Surrogate-model predictions

Task: estimate the ML-predicted r2SCAN+rVV10 result for Ta2Si(211) (I4/mcm)/Te(10-10) (P3121) (remark: this method failed a lab check: work of separation).
Answer: work of separation 2.17 J/m²

Q: What does ML-predicted r2SCAN+rVV10 give for NaScO2(0001) (R-3m)/KCl(100) (Fm-3m)?
A: The work of separation is 0.47 J/m².

Task: estimate the ML-predicted r2SCAN+rVV10 result for Pm-3m RbMnF3(100) on Pm-3m RbGeI3(100).
Answer: work of separation 0.39 J/m²

Task: estimate the ML-predicted r2SCAN+rVV10 result for TmNiSb(110) (F-43m)/SiO2(100) (I-42d).
Answer: work of separation 2.21 J/m²

Task: estimate the ML-predicted r2SCAN+rVV10 result for Pt(100) (Fm-3m)/VRh3(100) (Pm-3m).
Answer: work of separation 5.75 J/m²

Q: What does ML-predicted r2SCAN+rVV10 give for ZnAl2O4(100) (Fd-3m)/LiCl(100) (Fm-3m)?
A: The work of separation is 0.91 J/m².

Q: What does ML-predicted r2SCAN+rVV10 give for Al2O3(100) (C2/m)/LiH(100) (Fm-3m)?
A: The work of separation is 1.26 J/m².

Task: estimate the ML-predicted r2SCAN+rVV10 result for SrCuAs(11-20) (P63/mmc)/RbSmS2(0001) (R-3m).
Answer: work of separation 0.47 J/m²

Task: estimate the ML-predicted r2SCAN+rVV10 result for Bi3Se4(0001) (R-3m)/PtSn(10-10) (P63/mmc).
Answer: work of separation 0.4 J/m²

Q: What does ML-predicted r2SCAN+rVV10 give for HfSi2(010) (Cmcm)/Gd2Ti2O7(100) (Fd-3m) (remark: this method failed a lab check: work of separation)?
A: The work of separation is 1.51 J/m².

Q: What does ML-predicted r2SCAN+rVV10 give for WC(11-20) (P-6m2)/Ru(10-11) (P63/mmc)?
A: The work of separation is 6.21 J/m².

Q: What does ML-predicted r2SCAN+rVV10 give for NaCl(100) (Fm-3m)/ZnCl2(010) (Pna21)?
A: The work of separation is 0.3 J/m².

Task: estimate the ML-predicted r2SCAN+rVV10 result for Pm-3m MgPd(110) on P63/mmc Nb2AlC(0001).
Answer: work of separation 3.47 J/m²

Q: What does ML-predicted r2SCAN+rVV10 give for VIr3(110) (Pm-3m)/Sr2B2O5(001) (P21/c) (remark: this method failed a lab check: work of separation)?
A: The work of separation is 1.86 J/m².

Q: What does ML-predicted r2SCAN+rVV10 give for P63/mmc Be(0001) on Pm-3m SrTiO3(100) (remark: this method failed a lab check: work of separation)?
A: The work of separation is 1.27 J/m².

Q: What does ML-predicted r2SCAN+rVV10 give for Co2MnSi(110) (Fm-3m)/Nb(100) (Im-3m)?
A: The work of separation is 4.1 J/m².

Task: estimate the ML-predicted r2SCAN+rVV10 result for I41md NbP(001) on Fm-3m Au(100).
Answer: work of separation 3.73 J/m²

Q: What does ML-predicted r2SCAN+rVV10 give for NiGe(101) (Pnma)/SnSe2(0001) (P-3m1) (remark: this method failed a lab check: work of separation)?
A: The work of separation is 1.18 J/m².

Q: What does ML-predicted r2SCAN+rVV10 give for AlP(100) (F-43m)/Bi2SiO5(110) (Cmc21)?
A: The work of separation is 2.14 J/m².

Q: What does ML-predicted r2SCAN+rVV10 give for a Cu3Au(111)/zircon-type YPO4(100) stack (remark: this method failed a lab check: a work of adhesion's change between two substrates)?
A: The work of separation is 0.73 J/m².

Task: estimate the ML-predicted r2SCAN+rVV10 result for HfSiS(001) (P4/nmm)/La2O2Se(01-11) (P-3m1) (remark: this method failed a lab check: work of separation).
Answer: work of separation 0.45 J/m²

Task: estimate the ML-predicted r2SCAN+rVV10 result for Fm-3m VH2(110) on Pbcn W2C(010).
Answer: work of separation 4.23 J/m²

Task: estimate the ML-predicted r2SCAN+rVV10 result for P63/mmc Zn(0001) on P212121 ZnO2H2(001) (remark: this method failed a lab check: work of separation).
Answer: work of separation 0.81 J/m²

Q: What does ML-predicted r2SCAN+rVV10 give for a Rh(111)/B-terminated aluminium diboride-type ZrB2(0001) stack (remark: this method has passed no lab check, and failed one on pairs that react)?
A: The work of separation is 5.38 J/m².